Estimated by a model fitted to DFT

At the ML-estimated r2SCAN+rVV10 level, CsCl-type YbIn(100) on a triclinic Fe<sub>3</sub>Al<sub>2</sub>Si<sub>3</sub>(001) substrate (remark: this method failed a lab check: work of separation) shows an ideal work of separation (W<sub>sep</sub>) of 2.66 J/m^2.